Estimates for ideal, clean interfaces

ML-estimated r2SCAN+rVV10 run on Cmce BaB2Se6(001) on Pa-3 SrN2O6(110) finished: work of separation = 0.26 J/m²
ML-estimated r2SCAN+rVV10 run on R-3 CaSnO3(10-14) on Cmcm Sr2Ta2O7(010) finished: work of separation = 1.17 J/m²
ML-estimated r2SCAN+rVV10 run on P6₃/mmc MoTe₂ (0001) with a F4̄3m BAs (111)B overlayer finished: work of separation = 0.44 J/m²
ML-estimated r2SCAN+rVV10 run on C2/m MgV₂O₆ (001) with a R3̄m Y₂C (0001) overlayer (remark: this method failed a lab check: work of separation) finished: work of separation = 2.85 J/m²
ML-estimated r2SCAN+rVV10 run on Pnma TiB(101) on Fm-3m Cs2PbCl6(100) (remark: this method failed a lab check: work of separation) finished: work of separation = 1.33 J/m²
ML-estimated r2SCAN+rVV10 run on Fm3̄m KI (110) with a Pm3̄m Ti₃AlN (100) overlayer (remark: this method failed a lab check: work of separation) finished: work of separation = 0.45 J/m²
ML-estimated r2SCAN+rVV10 run on P4mm PbTiO3(210) on F-43m AlAs(110) finished: work of separation = 1.23 J/m²
ML-estimated r2SCAN+rVV10 run on Pm-3m NdZn(110) on P-3m1 TiTe2(0001) finished: work of separation = 1.42 J/m²